## Ga2 S4 Te1 (space group Pnna)
ML-DFT (r2SCAN) results
electronic dielectric permittivity ε_el (r2SCAN meta-GGA): 6.88

## Ca1 Cr3 Li4 O12 (space group I4̄)
ML-DFT (r2SCAN) results
modulus of rigidity (G): 26.0 GPa

## Be1 In1 Ni4 (space group Pmc2₁)
ML-r²SCAN+rVV10 results
modulus of rigidity (G): 68 GPa

## In₀.₃₁₂₅Al₀.₅Ga₀.₁₈₇₅N/AlN heterostructure, (0001) orientation, at the in-plane lattice constant of GaN
ML-HSE06 + spin-orbit coupling results
remark: this method failed a lab check
VBO (first layer − the second layer): 0.60 eV

## Cs3 K1 O8 Ru2 (space group P3̄m1)
ML-DFT (r2SCAN) results
m_e*: 13.1 m_e

## MoPt3 (space group P63/mmc)
ML-DFT (r2SCAN) results
remark: without LO-TO splitting
highest optical phonon frequency at Γ: 196 cm-1

## K2Te (space group Fm-3m), Ba on K's site
ML-r²SCAN+rVV10 with HSE06 band edges results
remark: further charges may be stable
(+/0) charge transition level above the VBM: 2.85 eV

## Mo2 N7 Y5 (space group C2/m)
ML-DFT (r2SCAN) results
modulus of rigidity (G): 125 GPa